Machine-learning estimates, not calculations

crystal & method & remark & interface separation energy [J/m²] \\
\hline
Fd-3m LaRh2(100)/Fd-3m LaNi2(100) stack & estimated r2SCAN+rVV10 & - & 3.69 \\
Fm-3m ZrB12(111)/R-3m Bi2GeTe4(0001) stack & estimated r2SCAN+rVV10 & this method failed a lab check: work of separation & 1.13 \\
Fm-3m Ag(111) on Pm-3m LaMg(110) & estimated r2SCAN+rVV10 & - & 2.02 \\
Fddd TiSi2(001)/P6_3mc CdBr2(0001) [4H polytype] stack & estimated r2SCAN+rVV10 & this method failed a lab check: work of separation & 0.38 \\